Q: What does ML-r²SCAN give for the (001) surface of ScAl3Ga2O8 (Pmn21) (from the bulk band edges)?
A: The ionization potential is 6.21 eV.

Q: What does ML-r2SCAN+rVV10 give for the Pd (001)–rutile-type TiO2 (100) interface (remark: this method failed a lab check)?
A: The work of interfacial separation per unit area is 0.92 J m⁻².

Task: estimate the ML-RPBE result for the orthorhombic V3MoRu2(110) surface (Cmmm).
Answer: ΔE_H (RPBE) -0.71 eV

Q: What does ML-r²SCAN give for orthorhombic Hf7Al7ZnAg (Pmm2)?
A: The plasma energy ħω_p (r2SCAN) is 3.39 eV.

Q: What does ML-r2SCAN+rVV10 give for tetragonal AlInP2 (112) [zincblende (110)] covered by hexagonal Mg (10-11) (remark: this method failed a lab check)?
A: The interface separation energy is 1.19 J m⁻².

Q: What does ML-r2SCAN with hybrid band edges give for amorphous Al2Sr2O5 on Si (remark: a learned potential made the glass; this method failed a lab check)?
A: The conduction-band offset ΔEc (barrier for electrons) is 1.58 eV.

Task: estimate the ML-PBEsol result for hexagonal Al3B8 (P6/mmm).
Answer: formation energy 0.00 eV per atom

Task: estimate the ML-r²SCAN result for BaNiSnO3 (P63/mcm).
Answer: ion-clamped dielectric constant (r²SCAN) 5.39

Q: What does ML-r²SCAN give for OsPt8 (I4/mmm)?
A: The shear modulus G is 82 GPa.

Task: estimate the ML-r²SCAN result for monoclinic CsKAlTlF6 (P2) (at 300 K).
Answer: lattice thermal conductivity κ_pure of isotopically pure material 0.65 W m⁻¹ K⁻¹

Q: What does an ML model of a dielectric-dependent hybrid with spin–orbit coupling give for β-Al1.5In0.25Ga0.25O3/β-Al1.25In0.5Ga0.25O3 on β-Al0.75In0.5Ga0.75O3(010) (remark: this method failed a lab check)?
A: The conduction-band offset (β-Al1.25In0.5Ga0.25O3 minus β-Al1.5In0.25Ga0.25O3) is -0.50 eV.

Q: What does ML-PBEsol give for rhombohedral Al16Fe8Si8Sb4Pd3 (R3m)?
A: The electrical resistivity at 300 K is 51 micro-ohm cm.

Q: What does ML-r2SCAN+rVV10 give for monoclinic C4H7BF2N2O2 (P21/c)?
A: The conduction-band effective mass is 7.3 mₑ.

Q: What does ML-r2SCAN+rVV10 give for KPt2Se3 (R-3m)?
A: The mh* is 1.42 mₑ.

Task: estimate the ML-r2SCAN+rVV10 result for amorphous tantalum aluminum oxynitride (Al/(Ta+Al) = 0.12, N/(N+O) = 0.15) (remark: a learned potential made the glass).
Answer: E 110 GPa

Q: What does ML-r²SCAN give for a dilute Pb dopant in hexagonal Zr (zirconium) (P63/mmc)?
A: The ΔH_sol (elemental solute reference) is -0.88 eV.